Surrogate-model predictions

We ran ML-predicted r2SCAN+rVV10 on tetragonal Bi₂OS₂(001) deposited on tetragonal K₂PtCl₄(111) and found that its work of separation W_sep is 0.22 J m⁻². When body-centered tetragonal Pa(101) deposited on trigonal La₂O₃(0001) is calculated with ML-predicted r2SCAN+rVV10 (remark: this method failed a lab check: work of separation), the work of separation W_sep is 2.12 J m⁻². When I4/mcm Co2B(101) on P-3m1 CaZn2P2(10-11) is calculated with ML-predicted r2SCAN+rVV10 (remark: this method failed a lab check: work of separation), the work of separation W_sep is 2.17 J m⁻². When orthorhombic NiGe(101) deposited on PuBr3-type DyCl₃(010) is calculated with ML-predicted r2SCAN+rVV10 (remark: this method failed a lab check: work of separation), the work of separation W_sep is 0.59 J m⁻². We ran ML-predicted r2SCAN+rVV10 on rhombohedral Sb₂Te₃(0001) deposited on antifluorite K₂Te(111) and found that its work of separation W_sep is 0.21 J m⁻². We ran ML-predicted r2SCAN+rVV10 on tetragonal TaO₂(100) deposited on body-centered cubic K(110) and found that its work of separation W_sep is 1.11 J m⁻². When F-43m BAs(111)B on I-42d SiO2(110) is calculated with ML-predicted r2SCAN+rVV10, the work of separation W_sep is 1.68 J m⁻². We ran ML-predicted r2SCAN+rVV10 on cubic LaSn₃(110) deposited on body-centered cubic Ta(100) and found that its work of separation W_sep is 3.19 J m⁻². We ran ML-predicted r2SCAN+rVV10 on Ru(0001) on Li2SiO3(100) (lithium metasilicate structure) (remark: this method failed a lab check: a work of adhesion's change between two substrates) and found that its work of separation W_sep is 0.71 J m⁻². When P21/c MoO2(010) on P6/mmm ScB2(0001) is calculated with ML-predicted r2SCAN+rVV10, the work of separation W_sep is 4.11 J m⁻². We ran ML-predicted r2SCAN+rVV10 on Fm-3m Co(100) on Fd-3m LaRu2(100) and found that its work of separation W_sep is 3.56 J m⁻². We ran ML-predicted r2SCAN+rVV10 on tetragonal MoO₂(100) deposited on β-Co(110) and found that its work of separation W_sep is 1.83 J m⁻².